- Ti8Fe2Cu36Pd3Au9 in P1: ML-r²SCAN plasma frequency 2.34 eV
- glassy PO1.02N0.98: ML-r²SCAN+rVV10 (remark: a learned potential made the glass) ΔE_form -1.51 eV atom⁻¹
- Ca5ScGe6 in Immm: ML-r²SCAN predicted energy band gap 0.00 eV
- Al (100) on a BaTiF6 (11-20) substrate: ML-r²SCAN+rVV10 (remark: this method failed a lab check) work of separation (WoS) 0.28 J/m2
- tetragonal YSi2 (103) on a TbTe (100) substrate: ML-r²SCAN+rVV10 (remark: this method failed a lab check) work of separation (WoS) 1.13 J/m2
- Ta2Co–GaN (000-1) interface: ML-r²SCAN with HSE06 band edges (remark: this method failed a lab check) n-SBH 0.81 eV
- BeAs2In2 in Pmma: ML-r²SCAN+rVV10 ΔE_f -0.24 eV atom⁻¹
- glassy SiO2-Bi2O3 (molar ratio 68.4:31.6): ML-r²SCAN+rVV10 (remark: a learned potential made the glass) ρ 5.75 g/cm³
- La3VCl3 in Pnnm: ML-r²SCAN+rVV10 ΔE_f -1.60 eV atom⁻¹
- amorphous SiO2–HfO2 dielectric stack whose Al–Ta–O interlayer contains 10.9×10¹⁴ cations per square centimetre (50% Al and 50% Ta): ML-r²SCAN (remark: a learned potential made the glass; this method failed a lab check; the HfO2 is largely crystalline) ΔV_T 0.065 V
- Y2PdSi2 in I41/amd: ML-HSE06 predicted energy band gap 0.00 eV
- CaAgScS3 (010) in Cmcm: ML-r²SCAN+rVV10 IP 4.07 eV
- Ca3Ga2N4 (011) in P212121: ML-r²SCAN surface energy 1.28 J/m2
- glassy Y0.58Si0.42O0.98N0.48: ML-r²SCAN (remark: a learned potential made the glass) predicted E_g including tail states 3.35 eV
- TbAuAl2 (001) in Cmcm: ML-r²SCAN work function 4.09 eV
- NiSn2Ge2Sb in Pnma: ML-r²SCAN ΔE_f 0.01 eV atom⁻¹